Task: estimate the ML-r2SCAN+rVV10 result for TiAl(101) bonded to B-terminated ScB2(0001).
Answer: spacing 1.70 Å

Q: What does ML-r2SCAN+rVV10 give for Ru(0001) bonded to ReB2(11−20)?
A: The spacing is 1.89 Å.

Task: estimate the ML-r2SCAN+rVV10 result for Pb(111) bonded to ZrSi(111).
Answer: spacing 1.90 Å

Task: estimate the ML-r2SCAN+rVV10 result for TiAl(101) on ZrN(110) (rock salt structure).
Answer: spacing 2.12 Å

Task: estimate the ML-r2SCAN+rVV10 result for Ta(110) on MoN(0001) (δ-MoN structure).
Answer: spacing 1.18 Å

Task: estimate the ML-r2SCAN+rVV10 result for Pt(001) on Zr-ended ZrB2(0001) (aluminium diboride structure).
Answer: spacing 2.21 Å

Task: estimate the ML-r2SCAN+rVV10 result for Sc(0001) on TiSi(110) (FeB structure).
Answer: spacing 1.80 Å

Task: estimate the ML-r2SCAN+rVV10 result for Cu(001) bonded to α-silicon nitride-type Si3N4(10−10).
Answer: spacing 1.73 Å

Q: What does ML-r2SCAN+rVV10 give for Mo(110) on Si2N2O(010) (sinoite structure)?
A: The spacing is 1.79 Å.

Q: What does ML-r2SCAN+rVV10 give for Cu(001) on SnO2(110) (rutile structure)?
A: The spacing is 1.52 Å.

Q: What does ML-r2SCAN+rVV10 give for Ni(001) bonded to Nb2C(01−11)?
A: The spacing is 1.88 Å.

Q: What does ML-r2SCAN+rVV10 give for Cr(110) bonded to NaF(001)?
A: The spacing is 2.43 Å.

Q: What does ML-r2SCAN+rVV10 give for Zn(0001) bonded to TiSi-terminated Ti5Si3(0001)?
A: The spacing is 2.00 Å.

Q: What does ML-r2SCAN+rVV10 give for AgMg(110) bonded to VSi-terminated V3Si(001)?
A: The spacing is 2.15 Å.

Task: estimate the ML-r2SCAN+rVV10 result for Pt3Sn(111) bonded to V-terminated V2AlC(0001).
Answer: spacing 2.19 Å

Q: What does ML-r2SCAN+rVV10 give for Ta(110) bonded to MgGa2O4(001)?
A: The spacing is 1.80 Å.

Q: What does ML-r2SCAN+rVV10 give for Ru(0001) bonded to Ru-terminated RuSi(111)?
A: The spacing is 1.92 Å.

Q: What does ML-r2SCAN+rVV10 give for TiAl(101) bonded to MoSi2(001)?
A: The spacing is 1.99 Å.

Task: estimate the ML-r2SCAN+rVV10 result for Cu(001) on BaO(001) (rock salt structure).
Answer: spacing 2.49 Å

Q: What does ML-r2SCAN+rVV10 give for Au(111) bonded to NiSi2(110)?
A: The spacing is 2.12 Å.

Task: estimate the ML-r2SCAN+rVV10 result for Co(0001) on Mo2C(110) (ζ-Fe2N structure).
Answer: spacing 1.71 Å

Task: estimate the ML-r2SCAN+rVV10 result for Pb(001) bonded to La-terminated La2SiO5(010).
Answer: spacing 2.55 Å

Q: What does ML-r2SCAN+rVV10 give for Fe(110) bonded to TaB(101)?
A: The spacing is 1.65 Å.

Q: What does ML-r2SCAN+rVV10 give for CuPd(110) bonded to PtSi(210)?
A: The spacing is 1.61 Å.

Task: estimate the ML-r2SCAN+rVV10 result for CuPd(110) on TaC(001) (rock salt structure).
Answer: spacing 2.20 Å

Q: What does ML-r2SCAN+rVV10 give for Pt(111) bonded to VB(111)?
A: The spacing is 1.72 Å.

Task: estimate the ML-r2SCAN+rVV10 result for Ni(111) bonded to NaTaO3(120).
Answer: spacing 1.41 Å

Q: What does ML-r2SCAN+rVV10 give for Mo(110) bonded to ZnF2(110)?
A: The spacing is 1.85 Å.

Task: estimate the ML-r2SCAN+rVV10 result for CuPd(110) bonded to MgO(110).
Answer: spacing 2.15 Å

Q: What does ML-r2SCAN+rVV10 give for Tl(0001) bonded to SrMoO4(001)?
A: The spacing is 2.76 Å.

Q: What does ML-r2SCAN+rVV10 give for CuZn(110) bonded to Li2CO3(001)?
A: The spacing is 2.71 Å.

Q: What does ML-r2SCAN+rVV10 give for Ag(111) bonded to RhSi(001)?
A: The spacing is 2.19 Å.